- ZrSe₃O₈ in Ia3̄, cubic: ML-r²SCAN effective mass of a hole (m*_h) 7.8 m0
- amorphous (SiO₂)₀.₈₅₉(Al₂O₃)₀.₀₈₇(SrO)₀.₀₅₄: ML-HSE (remark: a learned potential made the glass) predicted band gap including tail states 5.87 eV
- In5AsP4 in Cmc21, (100) surface, from the bulk band edges: ML-r²SCAN+rVV10 ionization energy 5.33 eV
- Hf₂TaC(312̄) surface in P1̄, triclinic: ML-r²SCAN E_surf 2.12 J/m²
- In2SiP in Cmcm: ML-HSE predicted band gap E_g 0.00 eV
- Rb₂GdYS₄ in R3̄m, rhombohedral, Gd-on-Rb antisite (GdRb): ML-HSE (remark: further charges may be stable) (0/-1) CTL above the VBM 3.40 eV
- Mn3Ge3SbAs6Pd36 in C2/m: ML-r²SCAN bulk modulus K 161 GPa
- CoSi₂ (110) contact to GaSe monolayer: ML-r²SCAN+rVV10 with HSE06 band edges (remark: this method failed a lab check) n-type Schottky barrier height 0.96 eV
- La2MgGeO6 in P21/c, neutral O vacancy, O-rich: ML-r²SCAN+rVV10 E_form 5.74 eV
- Ce₂RuZn₄ in P4/nmm, tetragonal: ML-r²SCAN Drude plasma frequency 2.15 eV
- calcium metasilicate in R3̄m, rhombohedral: ML-r²SCAN κ_L (avg., isotopically pure, 300 K, r2SCAN-BTE) 11.2 W/m·K
- Sr₃MnZr₂O₉ in P3̄m1, trigonal, temp. 300 K: ML-r²SCAN+U isotopically pure lattice thermal conductivity 4.5 W/m·K
- Sc₄AgSn₈ in Im3̄m, cubic: ML-r²SCAN Drude plasma frequency 3.73 eV
- Sr2MgH4 in Pnma: ML-HSE predicted band gap E_g 1.82 eV
- La3Ag3Bi4 in I-43d, (211) surface, from the bulk band edges: ML-HSE ionization energy 4.33 eV
- ZnO/In0.375Al0.1875Ga0.4375N on Al0.1875Ga0.8125N(0001): ML-HSE06 + SOC (remark: this method failed a lab check) conduction-band edge of In₀.₃₇₅Al₀.₁₈₇₅Ga₀.₄₃₇₅N above that of ZnO -0.38 eV
- zirconium selenite in P2₁, monoclinic: ML-r²SCAN+rVV10 formation energy from the elements -1.84 eV/atom
- LaOF (101) with an IrO₂ (100) overlayer: ML-r²SCAN+rVV10 with HSE06 band edges (remark: this method failed a lab check) n-type Schottky barrier height 4.11 eV
- Pt₂Zn(001) surface in I4/mmm, tetragonal: ML-r²SCAN electron work function 4.95 eV
- HfGeSe₄ in I4̄3m, cubic: ML-r²SCAN+rVV10 formation energy from the elements -0.82 eV/atom
- YScAsSe in R3m, rhombohedral, neutral Y monovacancy (VY), Y-rich: ML-r²SCAN+rVV10 E_form 2.51 eV
- Ga2SiS in I-42d, (110) surface: ML-r²SCAN+rVV10 ionization energy 5.38 eV
- AlP (111)B grown on MgH₂ (101), fit 3: ML-r²SCAN+rVV10 with HSE06 band edges valence-band edge of AlP above that of MgH₂ 1.44 eV
- β-AlₓIn₁₋ₓGaO₃ (x = 0.75)/β-(AlₓGa₁₋ₓ)₂O₃ (x = 0.25) grown on β-Ga₂O₃(001): an ML model of a dielectric-dependent hybrid + SOC (remark: this method failed a lab check) conduction-band edge of β-Al₀.₅Ga₁.₅O₃ above that of β-Al₀.₇₅In₀.₂₅GaO₃ -0.05 eV
- Nb5Ni6Sn6 in Cm: ML-GGA-PBEsol bulk modulus K 149 GPa
- Cu₃CrO₆(0001) surface in R3̄, rhombohedral: ML-r²SCAN electron work function 6.25 eV
- La6Bi5Se in C2/m, (100) surface: an ML model of the study of adsorption in HSE06+D4 (starting from r²SCAN's structures) H₂O adsorption energy (HSE06+D4) -0.79 eV
- CZTSe in I4̄, tetragonal, substitutional Pm impurity at the Zn site (PmZn), defect formation energy minimized over growth conditions: ML-r²SCAN with HSE06 band edges (remark: further charges may be stable) midgap formation energy 1.58 eV
- amorphous (HfO₂)₀.₄₇₄(SnO₂)₀.₃₇(Ga₂O₃)₀.₁₅₆: ML-r²SCAN+rVV10 (remark: a learned potential made the glass) energy of formation ΔE_f -2.63 eV/atom
- Ta6Cr9Pd4Se8 in I4/mmm, (211) surface: ML-r²SCAN+D4 electron work function 4.20 eV
- V₃B₂/ZnTe (110): ML-r²SCAN with HSE06 band edges (remark: this method failed a lab check) n-type Schottky barrier height 0.85 eV
- AgAlO2 in I-42d, (110) surface: ML-RPBE DFT-RPBE adsorption energy E_ads of S 0.10 eV